Estimated by a model fitted to DFT

Calculations on a complex of Ti on the W site and Cl on the Se site in 2H-WSe₂ with ML-estimated HSE06 yield an E_b (> 0 is attractive) for (Cl(Se)-Ti(W))× from Cl(Se)• + Ti(W)′ of 1 eV.

With ML-estimated HSE06, we obtain for a complex of the Na interstitial and Mo on the Ga site in α-GaN an E_b (> 0 is attractive) for (Mo(Ga)-Naᵢ)••• from Mo(Ga)•• + Naᵢ• of -0.81 eV.